Neural-network predictions:

- W2Zr3Si3C (P6_3/mcm, hexagonal): ML-r2SCAN+rVV10 estimated VBM–CBM gap 0.00 eV